A fitted model's guesses for real and hypothetical materials (not simulated directly)

We ran ML-r2SCAN+rVV10 on the Ru (11-20)/1L Sb2Te3 junction and found that its rigid work of separation is 4.24 J/m².